K2S (Pnma) was studied in ML-r²SCAN and r²SCAN+rVV10, where its ε_s equals 7.6.
MoFeInO6 (Pmmn) was studied in ML-r2SCAN meta-GGA, where its ε_s equals 33.4.
Within ML-r2SCAN meta-GGA, HfSmO3Br (C2/m) is found to have an ε_s of 14.0.
Within ML-r²SCAN+U and HSE06, W4NiMg3O16 (Cmcm) is found to have an ε_s of 8.7.